# ML estimates

Q: What does ML-r²SCAN give for one nitrogen and one zirconium atom with their lattice sites swapped in Zr3O3N2 (C2/c) (charge: 0)?
A: The energy to exchange two nearby atoms is 10.01 eV.

Q: What does ML-r²SCAN give for one chromium and one vanadium atom with their lattice sites swapped in V3CrSe6 (P6_322) (charge: 0)?
A: The energy to exchange two nearby atoms is 0.45 eV.

Task: estimate the ML-r²SCAN result for Mo and Cs on each other's sites in CsYMo2O8 (P2/c) (charge: 0).
Answer: energy to exchange two nearby atoms 5.98 eV

Task: estimate the ML-r²SCAN result for one tin and one scandium atom with their lattice sites swapped in Sn2Sc (Cmcm) (charge: 0).
Answer: energy to exchange two nearby atoms 2.19 eV

Task: estimate the ML-r²SCAN result for one nickel and one sulfur atom with their lattice sites swapped in Ni8Sr4Se9S3 (P6_322) (charge: 0).
Answer: energy to exchange two nearby atoms 2.90 eV

Task: estimate the ML-r²SCAN result for one ruthenium and one hafnium atom with their lattice sites swapped in Ru2TiHf (Fm-3m) (charge: 0).
Answer: energy to exchange two nearby atoms 3.68 eV

Task: estimate the ML-r²SCAN result for one cesium and one lanthanum atom with their lattice sites swapped in GdLaCs2O4 (P-3m1) (charge: 0).
Answer: energy to exchange two nearby atoms 2.18 eV

Q: What does ML-r²SCAN give for In and Pt on each other's sites in Ba2PdPt4In3 (P-4m2) (charge: 0)?
A: The energy to exchange two nearby atoms is 0.83 eV.

Task: estimate the ML-r²SCAN result for one copper and one gold atom with their lattice sites swapped in Au3Cu9Sr2 (C222) (charge: 0).
Answer: energy to exchange two nearby atoms -0.01 eV

Q: What does ML-r²SCAN+rVV10 give for one tin and one lanthanum atom with their lattice sites swapped in Sn2La6PS3 (C2/m) (charge: 0)?
A: The energy to exchange two nearby atoms is 5.70 eV.

Q: What does ML-r²SCAN give for one lanthanum and one gallium atom with their lattice sites swapped in Ga2La5Te (I4/mcm) (charge: 0)?
A: The energy to exchange two nearby atoms is 2.09 eV.

Task: estimate the ML-r²SCAN+rVV10 result for one fluorine and one oxygen atom with their lattice sites swapped in P6O10N10F2 (P2_1/c) (charge: 0).
Answer: energy to exchange two nearby atoms 0.39 eV

Task: estimate the ML-r²SCAN result for one aluminum and one silicon atom with their lattice sites swapped in Si3AlO (Pm-3m) (charge: 0).
Answer: energy to exchange two nearby atoms 0.80 eV

Task: estimate the ML-r²SCAN result for one platinum and one indium atom with their lattice sites swapped in PtIn (Cmcm) (charge: 0).
Answer: energy to exchange two nearby atoms 2.44 eV

Q: What does ML-r²SCAN give for Th and N on each other's sites in ThNF (R-3m) (charge: 0)?
A: The energy to exchange two nearby atoms is 9.87 eV.

Q: What does ML-r²SCAN give for one indium and one iron atom with their lattice sites swapped in In3Fe (Pm-3m) (charge: 0)?
A: The energy to exchange two nearby atoms is 1.38 eV.

Task: estimate the ML-r²SCAN result for one cobalt and one zinc atom with their lattice sites swapped in Zn7Co9Ge8 (Fm-3m) (charge: 0).
Answer: energy to exchange two nearby atoms 0.63 eV

Task: estimate the ML-r²SCAN result for one carbon and one molybdenum atom with their lattice sites swapped in GaMo2C (R3m) (charge: 0).
Answer: energy to exchange two nearby atoms 7.68 eV

Q: What does ML-r²SCAN give for Cr and Ge on each other's sites in SrCr2Ge2 (I4/mmm) (charge: 0)?
A: The energy to exchange two nearby atoms is 2.42 eV.

Q: What does ML-r²SCAN give for Ru and Ta on each other's sites in TaRu2 (Immm) (charge: 0)?
A: The energy to exchange two nearby atoms is 0.47 eV.

Q: What does ML-r²SCAN give for one cobalt and one silicon atom with their lattice sites swapped in Co8Si (I4/mmm) (charge: 0)?
A: The energy to exchange two nearby atoms is 0.00 eV.

Q: What does ML-r²SCAN give for Ge and Zn on each other's sites in Na2ZnGeAs2N2 (C2/c) (charge: 0)?
A: The energy to exchange two nearby atoms is 1.36 eV.

Task: estimate the ML-r²SCAN result for one palladium and one silver atom with their lattice sites swapped in AgPd9Cr2 (P4/mmm) (charge: 0).
Answer: energy to exchange two nearby atoms -0.10 eV

Task: estimate the ML-r²SCAN result for one tungsten and one boron atom with their lattice sites swapped in W2B (tungsten hemiboride) (I4/mcm) (charge: 0).
Answer: energy to exchange two nearby atoms 5.20 eV